Estimates, from a fitted model

For each compound: ML-estimated static dielectric constant; ML-estimated Vickers hardness [GPa]; ML-estimated formation enthalpy [eV/at.]; ML-estimated thermal conductivity [W m⁻¹ K⁻¹]
TbTaMoO6 = 24.6 9 -2.99 3.19
Si0.05Ge0.95 = 15.7 6.8 -0.03 15.4
Cs3PO4 = 8.2 1.8 -2.45 0.84
Bi3Mn4O12(VO3) = 34.8 6.4 -1.76 1.57
NdP2H9S11 = 7.1 1.3 -0.51 1.28
Zn2O = 11.3 2.8 -0.97 8.3
Sr3NiAs2O9 = 12.2 4.8 -2.39 2.44
Sr2GdTa7Te6O33 = 29.2 5.7 -2.49 1.26
CsPbICl2 = 21.9 0.50 -1.46 0.321
Sm2Be2SiO7 = 11.4 12 -3.50 3.50
Ba2As2O7 = 9.4 3.1 -2.39 2.01
Ba2CaGe2O7 = 10.3 4.9 -2.78 1.94
BeAlPtS4(SH) = 8.9 3.3 -0.77 3.10
Li3.12P0.8As0.2O4 = 6.1 3.8 -2.60 3.30
HoV15AsSe25 = 21.7 4.1 -0.92 1.56
Gd2MnFeO6 = 21.5 11 -2.89 2.74